Approximate values from a learned model for known or invented materials (not simulated directly).

[ML-r2SCAN] La6Rh4Hg intermetallic [I-42m]: resistivity–mean free path product along the best axis = 27.5 ×10⁻¹⁶ Ω m²
[ML-r2SCAN] CuNi5Al4 intermetallic [P4/mmm]: resistivity–mean free path product along the best axis = 7.9 ×10⁻¹⁶ Ω m²
[ML-r2SCAN] MgLa3Ge2 (magnesium lanthanum germanide) [Pmc2_1]: resistivity–mean free path product along the best axis = 35.9 ×10⁻¹⁶ Ω m²
[ML-r2SCAN] Ba4CoGe4Sb4Pd7 [P4/nmm]: resistivity–mean free path product along the best axis = 15.0 ×10⁻¹⁶ Ω m²